Neither calculated nor measured, every value below is a machine-learned model's estimate of what the named method would find. Some random noise has been added.

The table lists the ML-predicted HSE06 binding energy (positive if they attract) (between neutral defects) for titanium at an interstitial site paired with silver at an interstitial site in Ge as 0.9 eV.
The table lists the ML-predicted HSE06 interstitial trapping energy (energy before capture minus energy after, neutral charge states throughout) for Mo at an interstitial site held at a cluster of two Ga substituted next to a vacancy in diamond cubic Si (#227) as 2.02 eV.
System: a substitutional Ag impurity adjacent to the Na interstitial in Si-I; functional: ML-predicted HSE06; binding energy Eb (neutral pair from neutral constituents, positive = bound): about 1.3 eV.
For the complex formed when the Zn interstitial joins a monovacancy with three Zn substituted in its first shell in silicon-I (remark: all defects neutral), the ML-predicted HSE06 stepwise interstitial binding energy is about 3.03 eV.
If ML-predicted HSE06 is used for a dopant-vacancy complex of composition SnMgV in diamond-cubic germanium, the resulting full dissociation energy (cost of separating the cluster into a vacancy and individual dopants, all neutral) is about 2.80 eV.
With exchange and correlation described by ML-predicted HSE06, the complex binding energy (energy cost of separating the pair) for neutral defects for interstitial C next to interstitial Mn in diamond-cubic Ge (Fd-3m) is 2.2 eV.
With exchange and correlation described by ML-predicted HSE06, the pair binding energy (isolated defects minus complex) for neutral defects for the Sc-Nb pair (Sc_{i}–Nb_{Ge}) in zinc-blende SiGe (F-43m, No. 216, an ordered alloy) is about 1.4 eV.
Here the stepwise interstitial binding energy for Cu at an interstitial site bound to a single BeV defect in α-Ge (remark: all defects neutral) is given by ML-predicted HSE06 as 3.13 eV.
